Machine-learning estimates, not calculations

The S_C–As_Si pair in β-silicon carbide was studied in estimated HSE06, where its pair binding energy for Fermi energy at the valence band edge (positive if bound) equals -1.55 eV.
The N_i–In_Hf pair in m-hafnium dioxide was studied in ML-HSE06, where its pair binding energy for In_Hf^{0} + N_i^{+3} ⇌ (In_Hf-N_i)^{+3} (positive if bound) equals 0.9 eV.
The Hf_Ga–Hf_Ga pair in beta-gallia was studied in surrogate HSE06, where its pair binding energy for Fermi energy at the conduction band edge (positive if bound) equals -0.32 eV.
The Y_Al–Mo_Al pair in aluminum nitride (AlN) was studied in ML-HSE06, where its pair binding energy for neutral pair from neutral constituents (positive if bound) equals 0.2 eV.